## In0.5Ga0.5P/In0.375Ga0.625P on GaAs(001)
ML-HSE06 + SOC results
remark: this method failed a lab check
Ev(first layer) - Ev(second layer): -0.03 eV

## Sr3ZrSi2O9 in P21/c, Ho on Sr's site
ML-hybrid DFT (HSE06) results
remark: further charges may be stable; 4f levels left out
charge-state transition level (1+/0) referenced to the VBM: 5.35 eV